ML-estimated static relative permittivity of EuZrVO6 at 300 K: 19.1

Exercise 4. Use the fact that the ML-estimated bulk modulus B of K2O11Sc9W is 167 GPa.

We note that cubic As0.7Bi0.3H3 [P2_13] has an ML-estimated band gap of 1.74 eV.

H4O4PRe (ML-estimated refractive index: 1.68)

In addition, the ML-estimated bandgap of Br2O2W is 2.42 eV.

At room temperature, H4O9V2Zr has an ML-estimated fundamental gap of 3.2 eV.

As a reference point, CoMoSeO6 has an ML-estimated static dielectric constant of 12.1.

Lab notebook, p. 12: Ni0.39Fe0.61V2O6, ML-estimated bandgap = 1.0 eV

The ML-estimated band gap of tetragonal Ba2Zn2.94Mg0.06P2O2 (I4/mmm) is usually quoted as 1.06 electron volts.

Properties of Br8Cd2Cs2Ni
ML-estimated thermal conductivity: 0.462 W/(m K)

AsOW sample notes — ML-estimated volume resistivity should be 71 μΩ cm.

The ML-estimated formation enthalpy of ErGaO3 is on the order of -3.09 eV/atom.

Product: RbAg2.4Cu1.6S3
ML-estimated Debye characteristic temperature: 194 K

The ML-estimated thermal conductivity of KO8Te2Yb lies near 0.051 W/(cm K).

The reference value for the ML-estimated atomic volume Ω of O4PdTe is 12.1 Å³.

Meanwhile, the ML-estimated forbidden gap of Ag1.5Cu1.5LiSe4Ti is 1.69 electron volts.